However they are worded, all statements below give machine-learned estimates of the named method's results, not calculations or measurements. Some random noise has been added.

Density functional theory with estimated hybrid DFT (HSE06) puts the neutral binding energy (referenced to the two isolated neutral defects, positive if pairing is favoured) for zinc substituting for Te and a single manganese adatom side by side in single-layer MoTe$_2$ at about 1.6 eV.
If you need the binding energy (positive if they attract) (between neutral defects) for the Sn(B)–Cl(N) center in BN (F-43m), estimated hybrid DFT (HSE06) gives -0.9 eV.
The estimated hybrid DFT (HSE06) functional places the binding energy (neutral pair from neutral constituents, > 0 is attractive) for the (Nb_Si + Ba_Si) complex in diamond cubic Si (Fd-3m) at about 3.7 eV.
When the Nb(110)/Ti$_2$N(111) stack with nitrogen impurities at 9.3e14 cm⁻² between the layers (remark: this method has passed no lab check, and failed one on pairs that react) is treated with estimated r2SCAN+rVV10, the relaxed adhesion energy (work per area to split the interface, minimized over which surface keeps the impurity) is about 3.2 J m-2.
For a system consisting of the Mn_i–Fe_Si complex in beta-Si3N4, the estimated hybrid DFT (HSE06) complex binding energy (neutral defects, > 0 is attractive) is 5.1 eV.
Within the estimated hybrid DFT (HSE06) approximation, the binding energy (positive if they attract) (between neutral defects) for La on Al's site next to Ta on Al's site in wurtzite AlN (P63mc) takes the value 0.4 eV.
The entry for the platinum interstitial at the interface that Si(111) forms with Zn (remark: an idealized interface) records the estimated DFT (r2SCAN) best-site segregation energy as -2.0 eV.
For a system consisting of a single aluminum interstitial at the boundary between Si(100) and a film of PtGe (MnP type) (remark: an idealized interface), the estimated DFT (r2SCAN) best-site segregation energy (interface minus semiconductor interior) is -2.89 eV.
Question: For an interface between IrO$_2$ (rutile type) and Si(111) containing sulfur on a host lattice site (remark: an idealized interface), what is the bulk-to-interface segregation energy in estimated DFT (r2SCAN)? Answer: about -3.0 eV.
Our estimated hybrid DFT (HSE06) estimate of the binding energy of the complex for neutral pair from neutral constituents (> 0 is attractive) for Nb on Hf's site next to interstitial Au in HfSiO4 (I41/amd) is 3.68 eV.
Applied to a chromium interstitial adjacent to tellurium substituting for oxygen in m-HfO2, estimated hybrid DFT (HSE06) gives the pairing energy for neutral defects (> 0 is attractive) as about 0.27 eV.
The predicted segregation energy (best interface site versus semiconductor bulk, negative values favour pile-up) for a substitutional tellurium atom at the buried interface of YPb$_2$-covered Si(111) (remark: an idealized interface), using estimated DFT (r2SCAN), is -1.5 eV.
Q: What is the estimated hybrid DFT (HSE06) binding energy for neutral pair from neutral constituents (isolated defects minus complex) for a pair made of a missing Zn atom and the Nb interstitial in wurtzite ZnO (P6₃mc, hexagonal)? A: about 7.8 eV.
For the total binding energy (neutral cluster relative to all its separate neutral parts, positive if bound) for a vacancy with two P and two Si on neighbouring lattice sites in diamond-cubic Ge, the estimated hybrid DFT (HSE06) value is about 2.72 eV.
Going by estimated DFT (r2SCAN), the solute segregation energy (energy with the dopant at its preferred interface site less that with it in the semiconductor) for a substitutional magnesium atom at the interface of Ga on Si(110) (remark: an idealized interface) should be -1.9 eV.
As for the Cu(111)/Pd$_2$Si(10$\bar{1}$1) junction incorporating silicon at a coverage of 0.40 ML (remark: this method has passed no lab check, and failed one on pairs that react), the work of adhesion (energy per area to part the interface into relaxed surfaces, leaving the impurity where the energy is lower) with estimated r2SCAN+rVV10 comes out at 2.54 J m-2.
The estimated hybrid DFT (HSE06) data give the sequential binding energy (energy with which the preformed neutral cluster holds one further neutral interstitial) for the complex formed when an interstitial cobalt atom joins the Se3V complex in silicon-I as 1.77 eV.
